ordered Bi2Te0.5Se2.5 in Cm by ML-DFT-HSE06 => estimated VBM–CBM gap 0.86 eV